Estimated by a model fitted to DFT

| formula | symmetry | case | method | result |
|---|---|---|---|---|
| m-HfO2 | - | nearest-neighbour configuration of the K_i defect and Nb substituting for Hf | ML-estimated HSE06 | fixed-charge binding energy for Nb_Hf(-1) + K_i(+1) → Nb_Hf–K_i(0) 0.53 eV |
| 3C-SiC | F-43m | complex of an aluminum atom occupying a silicon site and a nickel interstitial | ML-predicted HSE06 | complex binding energy with E_F at mid-gap 0.69 eV |